Estimates, from a fitted model

ML-estimated incompressibility [GPa]
Zn0.592Sr0.148Fe0.18Mg0.08Al1.99O4 210
LaSbO4 110
FMgNiP 100
Cu5Cd8 90
TlBiSe0.1S1.9 34
Cd1.58Mn1.42O4 170
Nd2In5AgTe11 35
ZrB 170
Nb0.098ZrC0.882 200
Sn0.3Mn0.7Bi6Te10 34
CuF3Li 56
GeSeO3 38
CdAu2Se4 41
K8Y2Ge2O11 53
La2Si4N6C [P2_1/c, monoclinic] 160
FCrSi5 120